# Predictions of a model fitted to DFT

When Li on Sr's site in Sr3GeSi2O9 (P21/c) is calculated with ML-r²SCAN with HSE06 band edges (remark: further charges may be stable), the (0/1-) thermodynamic transition level above the valence band edge is 1.76 eV.